melt-quenched amorphous Te-Se-Sb-S (23 at.% Se, 18 at.% Sb and 12 at.% S, balance Te) by ML-r2SCAN+rVV10 (remark: a learned potential made the glass) => Young's modulus 19.2 GPa
melt-quenched amorphous Se-Ge-Te (23 at.% Ge and 14 at.% Te, balance Se) by ML-r2SCAN+rVV10 (remark: a learned potential made the glass) => Young's modulus 14.4 GPa
amorphous Co49Fe10B32Ca9 by ML-r2SCAN (remark: a learned potential made the glass; the modulus is about 15% above a fully relaxed glass's) => Young's modulus 152 GPa
melt-quenched amorphous As-Te-In-Se (36 at.% Te, 12 at.% In and 9 at.% Se, balance As) by ML-r2SCAN+rVV10 (remark: a learned potential made the glass) => Young's modulus 23.2 GPa
amorphous C57H24Si19 at 1.830 g/cm³ by ML-r2SCAN+rVV10 (remark: a learned potential made the glass) => Young's modulus 100 GPa
amorphous Ga36Ag3Te61 by ML-r2SCAN+rVV10 (remark: a learned potential made the glass) => Young's modulus 30.0 GPa
melt-quenched amorphous As-Te-Sn-Ge (30 at.% Te, 18 at.% Sn and 10 at.% Ge, balance As) by ML-r2SCAN+rVV10 (remark: a learned potential made the glass) => Young's modulus 28.9 GPa
amorphous Fe52Si48 oxide by ML-r2SCAN+rVV10 (remark: a learned potential made the glass) => Young's modulus 68 GPa
melt-quenched amorphous barium lead silicon oxide (Pb/(Ba+Pb+Si) = 0.23, Si/(Ba+Pb+Si) = 0.06) by ML-r2SCAN+rVV10 (remark: a learned potential made the glass) => Young's modulus 34.9 GPa
melt-quenched amorphous As-Sb-Se-Zr (27 at.% Sb, 20 at.% Se and 12 at.% Zr, balance As) by ML-r2SCAN+rVV10 (remark: a learned potential made the glass) => Young's modulus 35.5 GPa
amorphous In43Zn28Al15Sb14 oxide by ML-r2SCAN+rVV10 (remark: a learned potential made the glass) => Young's modulus 108 GPa
amorphous Si41Y33Hf26 oxide by ML-r2SCAN+rVV10 (remark: a learned potential made the glass) => Young's modulus 101 GPa
amorphous Ge37As29Sb6Se28 by ML-r2SCAN+rVV10 (remark: a learned potential made the glass) => Young's modulus 36.0 GPa
melt-quenched amorphous zinc magnesium tungsten germanium oxide (W/(Zn+Mg+W+Ge) = 0.19, Mg/(Zn+Mg+W+Ge) = 0.18, Ge/(Zn+Mg+W+Ge) = 0.07) by ML-r2SCAN+rVV10 (remark: a learned potential made the glass) => Young's modulus 78 GPa
melt-quenched amorphous Si₀.₉₂₉C₀.₀₇₁:H (30 at.% H, 2.213 g/cc) by ML-r2SCAN+rVV10 (remark: a learned potential made the glass) => Young's modulus 93 GPa
melt-quenched amorphous gallium tin aluminum silicon oxide (Sn/(Ga+Sn+Al+Si) = 0.42, Al/(Ga+Sn+Al+Si) = 0.08, Si/(Ga+Sn+Al+Si) = 0.04) by ML-r2SCAN+rVV10 (remark: a learned potential made the glass) => Young's modulus 128 GPa
a-Nb-Si-Ti (38 at.% Si and 12 at.% Ti, balance Nb) by ML-r2SCAN (remark: a learned potential made the glass; the modulus is about 15% above a fully relaxed glass's) => Young's modulus 180 GPa
amorphous Ge44Y25Hf21Ta10 oxide by ML-r2SCAN+rVV10 (remark: a learned potential made the glass) => Young's modulus 96 GPa
melt-quenched amorphous NaBON (59 at.% Na, 6.6 at.% B, 24.8 at.% O and 9.7 at.% N) by ML-r2SCAN+rVV10 (remark: a learned potential made the glass) => Young's modulus 31.5 GPa
amorphous Se26As6Ga68 by ML-r2SCAN+rVV10 (remark: a learned potential made the glass) => Young's modulus 64 GPa
amorphous Zr67Ga27Si6 oxide by ML-r2SCAN+rVV10 (remark: a learned potential made the glass) => Young's modulus 129 GPa
melt-quenched amorphous Te-As-In (22 at.% As and 21 at.% In, balance Te) by ML-r2SCAN+rVV10 (remark: a learned potential made the glass) => Young's modulus 23.0 GPa
melt-quenched amorphous Si₀.₈₅₅C₀.₁₄₅:H (38 at.% H, 2.000 g/cc) by ML-r2SCAN+rVV10 (remark: a learned potential made the glass) => Young's modulus 72 GPa
amorphous Hf63B30Zr7 oxide by ML-r2SCAN+rVV10 (remark: a learned potential made the glass) => Young's modulus 125 GPa